According to ML-r2SCAN+rVV10, non-crystalline silicon magnesium calcium boron oxynitride (Si0.65Mg0.18Ca0.13B0.04O1.153N0.344) (remark: a learned potential made the glass) has a density of 2.70 g/cm³.
At the ML-HSE06 + spin-orbit coupling level, In0.25Al0.75P/In0.0625Al0.9375As0.6875P0.3125 on GaAs(110) (remark: this method failed a lab check) shows an electron barrier from the first layer into the second of 0.05 eV.
At the ML-HSE06 + spin-orbit coupling level, the junction between In0.3125Ga0.6875As0.4375Sb0.5625 and aluminum arsenide on a (110) AlAs substrate (remark: this method failed a lab check) shows an electron barrier from the first layer into the second of 0.30 eV.
According to ML-HSE06 hybrid DFT, CuIn2AsP2 [Cc] has a predicted band gap of 0.43 eV.